compound & functional & remark & electron barrier [eV] \\
\hline
a-Ti$_{0.8}$Y$_{0.2}$O$_{1.9}$ gate dielectric on 4H-SiC & ML-r2SCAN with hybrid band edges & a learned potential made the glass; this method failed a lab check & -0.4 \\
a-Sn$_{0.8}$Hf$_{0.2}$O$_{1.22}$N$_{0.52}$ gate dielectric on InAs & ML-r2SCAN with hybrid band edges & a learned potential made the glass; this method failed a lab check & 0.9 \\
a-La$_{2}$O$_{3}$ gate dielectric on SiGe & ML-r2SCAN with hybrid band edges & a learned potential made the glass; this method failed a lab check & 2.1 \\
a-Ti$_{0.9}$Tb$_{0.1}$O$_{1.95}$ gate dielectric on GaAs & ML-r2SCAN with hybrid band edges, after melting in r2SCAN & this method failed a lab check; 4f levels left out & 0.7 \\